Every entry in this file is a machine-learned estimate of what the listed functional would return, not a calculated or measured result. Some random noise has been added.

Estimated work of separation (relaxed separated slabs minus the joined interface, per unit area, with the impurity on its preferred side) for the Cu(111)/lithium niobate-type LiNbO3(11-20) boundary decorated with 6.1e14 Si atoms per square centimetre (remark: this method failed a lab check: a work of adhesion's change between two substrates) (ML-r2SCAN+rVV10): 1.1 J/m2.
[ML-HSE06] The pair binding strength (energy by which the neutral pair lies below its separate neutral constituents) for interstitial Ti and the F interstitial side by side in silicon is about 0.9 eV.
If ML-r2SCAN+rVV10 is used for the Sn(100)-on-fluorite-type CoSi2(111) interface carrying 0.83 ML of F (remark: this method has passed no lab check, and failed one on pairs that react), the resulting relaxed work of separation is 0.7 J/m2.
The ML-r2SCAN dopant segregation energy for Se on the Si sublattice placed at the Cr3Si-on-SiGe(001) interface (remark: an idealized interface) is about -1.7 eV.
Q: What is the ML-HSE06 neutral binding energy (referenced to the two isolated neutral defects, positive if pairing is favoured) for the S interstitial paired with Mn substituting for Ge at nearest-neighbour distance in germanium? A: 1.15 eV.
The predicted binding energy (drop in energy from two distant neutral defects to one neutral pair) for substitutional C on the W site adjacent to a vacancy on the W sublattice in monolayer WSe2, using ML-HSE06, is 0.96 eV.
Method: ML-r2SCAN; property: segregation energy; structure: the Na interstitial in the interfacial region of amorphous SiO2/Si(001) (remark: an idealized interface; a learned potential made the glass); value: -3.9 eV.
Result for the first-neighbour pair formed by Cd substituting for B and In at a site normally held by B in bulk hexagonal BN, ML-HSE06 level, neutral-pair binding energy: 1.03 eV.
System: the Ta(110)/baddeleyite-type HfO2(-111) stack with 8.0 atoms/nm² of B between the layers (remark: this method failed a lab check: a work of adhesion's change between two substrates); functional: ML-r2SCAN+rVV10; relaxed work of separation (cost per unit area of detaching the film, with the impurity on the more favourable face): 1.5 J/m².
For the Li interstitial with the Hf interstitial as its nearest neighbour in GeO2 (P42/mnm), the ML-HSE06 association energy (energy released on pairing, with all species neutral) is -0.6 eV.
What does ML-r2SCAN give for the segregation energy (minimum dopant energy over interface sites minus its energy within the semiconductor) of an interstitial vanadium atom at an interface site in the amorphous Hf0.7Al0.3O1.59N0.18/SiGe(001) stack (remark: an idealized interface; a learned potential made the glass)? -0.54 eV.
